{"compound": "Na2GeS3", "space_group": "C2/m", "system": "(001) surface, from the bulk band edges", "method": "ML-r2SCAN+rVV10", "E_vac − E_VBM [eV]": 5.04}
{"compound": "AgMg(110)/ZrO₂(001) (baddeleyite structure)", "method": "ML-r2SCAN+rVV10 with HSE06 band edges", "electron injection barrier [eV]": 0.84}
{"compound": "Hf₂Mg₂As₃P", "space_group": "C2, monoclinic", "method": "ML-HSE06", "formation energy per atom [eV atom⁻¹]": -0.87}
{"compound": "amorphous (SiO₂)₀.₆₀₄(MgO)₀.₂₉₇(Al₂O₃)₀.₀₉₉", "method": "an ML model of a learned potential", "ρ_mass [g/cm3]": 2.49}
{"compound": "La₀.₅Y₀.₅ScO₃/K₀.₅Ag₀.₅SbO₃ interface, pseudomorphic on AgNbO₃(001)", "method": "an ML model of a dielectric-dependent hybrid + spin-orbit coupling", "remark": "this method failed a lab check", "E_c(K₀.₅Ag₀.₅SbO₃) - E_c(La₀.₅Y₀.₅ScO₃) [eV]": -4.04}
{"compound": "AlN(101̄0) on top of Si(100), lattice match 3", "method": "ML-r2SCAN+rVV10", "remark": "this method failed a lab check", "work of separation per unit area [J/m²]": 2.12}
{"compound": "BaB2S4", "space_group": "Cccm", "system": "B vacancy", "method": "ML-HSE06", "remark": "further charges may be stable", "(1+/0) defect level above the top of the valence band [eV]": 1.06}
{"compound": "Au₃Rh₄Pt₃Ag₄Fe₃", "space_group": "C2/m, monoclinic", "method": "ML-r²SCAN", "shear elastic modulus [GPa]": 54}
{"compound": "Be3N2", "space_group": "P213", "method": "ML-r2SCAN+rVV10", "shear elastic modulus [GPa]": 161}
{"compound": "Ca₄Sr₃TeO₄F₁₂", "space_group": "P4̄, tetragonal", "method": "ML-HSE06", "predicted E_g [eV]": 5.83}
{"compound": "Ag3Bi8S13", "space_group": "C2/m", "method": "ML-r2SCAN+rVV10", "shear elastic modulus [GPa]": 18.1}
{"compound": "BaTi₀.₅Ge₀.₅O₃/K₀.₅Na₀.₅NbO₃ interface, pseudomorphic on PrScO₃(001)", "method": "an ML model of a dielectric-dependent hybrid + spin-orbit coupling", "remark": "this method failed a lab check", "E_v(BaTi₀.₅Ge₀.₅O₃) - E_v(K₀.₅Na₀.₅NbO₃) [eV]": 0.02}